Q: What does ML-r2SCAN give for Mo2Au9Pd (space group P4/mmm)?
A: The interband ε2 (3 eV) is 13.1.

Task: estimate the ML-r2SCAN result for SnMo10PtRh4 (space group Cmcm).
Answer: interband ε2 (3 eV) 25.9